Rough figures, taken from calculations and perturbed at random

[approximate r2SCAN] GeO2 [P42/mnm], Y migration by the vacancy mechanism, rutile, on Ge's site, paired with a vacancy of Ge, charge -5 (remark: The guest and the vacancy have formal charges of one sign, so they may repel, and be kept together only by the definition): migration energy (within the (1 1 0) plane) = 2.48 eV